Neural-network predictions for known or invented materials (not first-principles results)

According to ML-r2SCAN, a V_Se× center in Ba10As2Se7 (space group Pnnm, no. 58) (Se-rich regime) has an E_form of 4.9 eV.
According to ML-r2SCAN, a V_Y× center in Y4Au2O (space group P2_1/m, no. 11) (Y-rich regime) has an E_form of 2.1 eV.